None of the values below was calculated or measured; each is a machine-learned estimate of what the named method would yield. Some random noise has been added.

The table lists the ML-DFT-r2SCAN dopant segregation energy (best interface site relative to the semiconductor interior, negative if the interface is preferred) for an interface between Sc5Si3 (Mn5Si3 type) and Si(111) containing Sb occupying one Si site (remark: an idealized interface) as about -1.2 eV.
Next is one Be atom in place of a host Si atom at the buried interface of SiO1.22N0.52-covered SiGe(100) (remark: an idealized interface; a learned potential made the glass), where ML-DFT-r2SCAN puts the segregation energy at -0.57 eV.
The predicted interfacial segregation energy (energy at the preferred interface site, taking the semiconductor interior as zero) for In on a host lattice site at the NbN/Si(100) interface (remark: an idealized interface), using ML-DFT-r2SCAN, is -1.6 eV.
Method: ML-DFT-r2SCAN; property: segregation energy (energy change on moving the dopant from inside the semiconductor to its most stable interface site); structure: an interface between Hf and Ge(110) containing one Mn atom in an interstitial position (remark: an idealized interface); value: -2.9 eV.
ML-DFT-r2SCAN predicts the energy of segregation (dopant at the optimal interface site minus dopant in the semiconductor) for an extra Na atom between lattice sites in the interfacial region of VPt2/Si(110) (remark: an idealized interface) to be -2.51 eV.
Applied to the Se_Ge substitutional defect at the Ge(110) face beneath a layer of Ru2Si (Co2Si type) (remark: an idealized interface), ML-DFT-r2SCAN gives the dopant segregation energy (best interface site relative to the semiconductor interior, negative if the interface is preferred) as -2.2 eV.
In the case of TaB2 (AlB2 type) on Si(100) with one S atom in an interstitial position at the interface (remark: an idealized interface), the segregation energy (final minus initial energy as the dopant leaves the semiconductor interior for the best interface site) from ML-DFT-r2SCAN is about -3.09 eV.
The ML-DFT-r2SCAN value of the segregation energy (energy change on moving the dopant from inside the semiconductor to its most stable interface site) for Al on a host lattice site located at the Si(110)/Ca5Ge3 (relaxed from COD 1525750) boundary (remark: an idealized interface) is -1.25 eV.
System: Mg at a site normally held by Si at the interface that SiGe(110) forms with PtSi (MnP type) (remark: an idealized interface); functional: ML-DFT-r2SCAN; best-site segregation energy (interface minus semiconductor interior): -2.5 eV.
For the Hf interstitial placed at the TaC-on-SiGe(110) interface (remark: an idealized interface), the ML-DFT-r2SCAN bulk-to-interface transfer energy (dopant energy at the best interface site minus that in the semiconductor) is -3.87 eV.
The value we adopt for the ML-DFT-r2SCAN best-site segregation energy of an interstitial W atom at the buried interface of La4Rh3 (relaxed from COD 1541074)-covered Si(111) (remark: an idealized interface) is -1.5 eV.
For the segregation energy (best interface site versus semiconductor bulk, negative values favour pile-up) for WNi4 (relaxed from COD 1523560) on Si(110) with Te occupying one Si site at the interface (remark: an idealized interface), the ML-DFT-r2SCAN value is about -1.56 eV.
Within the ML-DFT-r2SCAN approximation, the interface segregation energy (referenced to the dopant inside the semiconductor, negative if the best interface site attracts it) for interstitial H at the buried interface of Ta-covered Ge(100) (remark: an idealized interface) takes the value about -1.1 eV.
